Surrogate-model predictions

Within estimated r2SCAN+rVV10, Pmn21 WTe2(001) on Pm-3m ScPt(110) is found to have a work of separation of 1.15 J/m^2.
Within estimated r2SCAN+rVV10, Pm-3m NdHg(110) on Fd-3m LaRh2(110) is found to have a work of separation of 2.87 J/m^2.
Within estimated r2SCAN+rVV10, Ni$_3$N(0001) grown on SnO$_2$(100) (remark: this method failed a lab check: work of separation) is found to have a work of separation of 2.07 J/m^2.
Within estimated r2SCAN+rVV10, R-3m NaHoS2(10-14) on I41/a BaWO4(001) is found to have a work of separation of 0.78 J/m^2.
Cr$_3$Si(100) grown on ThS$_2$(100) was studied in estimated r2SCAN+rVV10 (remark: this method failed a lab check: work of separation), where its work of separation equals 2.29 J/m^2.
cubic TaN(100) grown on LaSF(001) was studied in estimated r2SCAN+rVV10 (remark: this method failed a lab check: work of separation), where its work of separation equals 1.17 J/m^2.
I-4 Cu2ZnSnS4(001) on Fm-3m SrO(100) was studied in estimated r2SCAN+rVV10, where its work of separation equals 1.22 J/m^2.
Within estimated r2SCAN+rVV10, DyH$_2$(111) grown on Pd$_3$Sn(111) is found to have a work of separation of 2.33 J/m^2.
the interface between Ni(001) and rutile-structured SiO$_2$(100) was studied in estimated r2SCAN+rVV10 (remark: this method failed a lab check: a work of adhesion's change between two substrates), where its work of separation equals 0.75 J/m^2.
CuAlS$_2$(110) grown on ZrSe$_3$(001) was studied in estimated r2SCAN+rVV10, where its work of separation equals 0.4 J/m^2.
Pm-3m PrCd(110) on Fd-3m ZrMo2(110) was studied in estimated r2SCAN+rVV10, where its work of separation equals 3.09 J/m^2.
Within estimated r2SCAN+rVV10, CaCd$_2$Sb$_2$(0001) grown on CoF$_2$(100) is found to have a work of separation of 0.51 J/m^2.
MoP(0001) grown on Ni$_3$Sn$_4$(001) was studied in estimated r2SCAN+rVV10, where its work of separation equals 3.99 J/m^2.
Cmcm Hf3AlN(001) on R-3m RbDyO2(10-14) was studied in estimated r2SCAN+rVV10 (remark: this method failed a lab check: work of separation), where its work of separation equals 1.56 J/m^2.
Within estimated r2SCAN+rVV10, body-centered cubic W(110) grown on Mg$_3$Sb$_2$(10$\bar{1}$1) (remark: this method failed a lab check: work of separation) is found to have a work of separation of 2.23 J/m^2.
monoclinic BiVO$_4$(010) grown on Cs$_2$PbCl$_6$(100) was studied in estimated r2SCAN+rVV10, where its work of separation equals 0.21 J/m^2.